Estimates for ideal, clean interfaces

## tungsten (110)/osmium dioxide (101) (rutile type) stack
estimated r2SCAN+rVV10 results
remark: this method has passed no lab check, and failed one on pairs that react
work of separation: 4.53 J/m²